Values estimated by a neural network for possibly hypothetical materials (not first-principles results).

According to ML-r2SCAN, Ta3Sn/GaSb(001) has an interface energy of 0.90 J/m².
According to ML-r2SCAN, TaIr on InP(001) has an interface energy of 0.81 J/m².
According to ML-r2SCAN, ScGa3/CdS(0001) has an interface energy of -0.80 J/m².
At the ML-r2SCAN level, NiSi/InAlP2(110) shows an interface energy of 1.29 J/m².